Estimated by a model fitted to DFT

* Cu<sub>3</sub>Au(111) in contact with BeAl<sub>2</sub>O<sub>4</sub>(100): ML-r²SCAN+rVV10 (remark: this method failed a lab check: a work of adhesion's change between two substrates) work of separation 1.53 J/m2
* orthorhombic YGe<sub>3</sub>(010) grown on cubic ZnAl<sub>2</sub>O<sub>4</sub>(100): ML-r²SCAN+rVV10 (remark: this method failed a lab check: work of separation) work of separation 3.05 J/m2
* hexagonal Hf(10-11) grown on antifluorite Rh<sub>2</sub>P(110): ML-r²SCAN+rVV10 work of separation 4.22 J/m2
* rhombohedral RbNdS<sub>2</sub>(10-14) grown on rhombohedral RbNdSe<sub>2</sub>(10-14): ML-r²SCAN+rVV10 work of separation 0.95 J/m2
* chalcopyrite MgGeAs<sub>2</sub>(100) grown on tetragonal Rb<sub>2</sub>HgO<sub>2</sub>(001): ML-r²SCAN+rVV10 work of separation 0.64 J/m2
* cubic Laves phase NdPt<sub>2</sub>(100) grown on orthorhombic Pd<sub>7</sub>Se<sub>4</sub>(010): ML-r²SCAN+rVV10 work of separation 2.92 J/m2
* hexagonal NbN(10-10) grown on cubic CoGa(111): ML-r²SCAN+rVV10 work of separation 2.96 J/m2
* tetragonal Sn(110) grown on hexagonal NdGa<sub>2</sub>(10-11): ML-r²SCAN+rVV10 work of separation 1.65 J/m2
* orthorhombic Ag2BaSnSe4(001)/cubic GaSb(110) junction: ML-r²SCAN+rVV10 work of separation 0.43 J/m2
* cubic SrCl<sub>2</sub>(110) grown on cubic Si(110): ML-r²SCAN+rVV10 work of separation 0.43 J/m2
* tetragonal MnPd(101) grown on trigonal La<sub>2</sub>O<sub>2</sub>Se(01-11): ML-r²SCAN+rVV10 (remark: this method failed a lab check: work of separation) work of separation 1.25 J/m2
* orthorhombic AuSn<sub>4</sub>(010) grown on rhombohedral NaYS<sub>2</sub>(10-14): ML-r²SCAN+rVV10 (remark: this method failed a lab check: work of separation) work of separation 0.59 J/m2
* Fm-3m HoS(100) on Fdd2 Y3Ge5(011): ML-r²SCAN+rVV10 work of separation 1.13 J/m2
* tetragonal AgInS<sub>2</sub>(110) grown on zinc-blende BeTe(110): ML-r²SCAN+rVV10 work of separation 1.27 J/m2
* fcc Rh(110) grown on rhombohedral Bi<sub>3</sub>Se<sub>4</sub>(0001): ML-r²SCAN+rVV10 work of separation 2.61 J/m2
* Fm-3m ThSe(100) on P63/mcm Hf5Al3N(10-10): ML-r²SCAN+rVV10 work of separation 1.74 J/m2
* orthorhombic Hf<sub>3</sub>AlN(021) grown on tetragonal Sn(101): ML-r²SCAN+rVV10 work of separation 2.62 J/m2
* P213 CoSi(100) on Pm-3m Ti3AlC(100): ML-r²SCAN+rVV10 work of separation 4.25 J/m2
* tetragonal NbAs(001) grown on pyrochlore La<sub>2</sub>Sn<sub>2</sub>O<sub>7</sub>(100): ML-r²SCAN+rVV10 (remark: this method failed a lab check: work of separation) work of separation 3.25 J/m2
* bcc V(110) grown on cubic BP(110): ML-r²SCAN+rVV10 (remark: this method failed a lab check: work of separation) work of separation 3.97 J/m2
* I4/mcm Zr2Ni(110) on P21/c Pd7Se2(100): ML-r²SCAN+rVV10 work of separation 4.45 J/m2
* C2/m Pt3Si(10-1) on Fm-3m K2SiF6(110): ML-r²SCAN+rVV10 (remark: this method failed a lab check: work of separation) work of separation 0.46 J/m2
* hexagonal Mg(0001) grown on orthorhombic Y<sub>3</sub>Ge<sub>5</sub>(001): ML-r²SCAN+rVV10 work of separation 1.53 J/m2
* orthorhombic Zr<sub>3</sub>AlN(001) grown on tetragonal BaMoO<sub>4</sub>(101): ML-r²SCAN+rVV10 (remark: this method failed a lab check: work of separation) work of separation 1.35 J/m2